Formula & Method & Interface energy [J/m²] \\
\hline
Y$_2$In on top of β-Ga$_2$O$_3$($\bar{2}$01) & ML-r2SCAN & -6.05 \\
α-FeSi$_2$ on top of 3C-SiC(100) & ML-r2SCAN & 2.02 \\
W on top of diamond(100) & ML-r2SCAN & 4.42 \\
AuAl$_2$ on top of 4H-SiC(0001) & ML-r2SCAN & 1.96 \\
Rh$_3$Se$_8$ on top of 3C-SiC(100) & ML-r2SCAN & 1.33 \\
Ca on top of GaAs(110) & ML-r2SCAN & -3.12 \\
Co$_2$Si on top of ZnO(000$\bar{1}$) & ML-r2SCAN & 1.15 \\
PtIn2 on AlGaAs2(110) & ML-r2SCAN & 0.95 \\
YGa$_2$ on top of ZnO(0001) & ML-r2SCAN & -2.71 \\
Cu on BP(001) & ML-r2SCAN & 1.34 \\
YCu$_5$ on top of 3C-SiC(110) & ML-r2SCAN & 1.83 \\
Y3Ge5 on InGaAs2(110) & ML-r2SCAN & -0.16 \\
La$_2$Sn$_5$ on top of Si(110), with segregated Al & ML-r2SCAN & 0.60 \\
YZn on top of Si(111) & ML-r2SCAN & -0.22 \\
RhO2 on SiGe(110) & ML-r2SCAN & -5.58 \\
NbZn$_3$ on top of CdZnTe$_2$(001) & ML-r2SCAN & 0.99 \\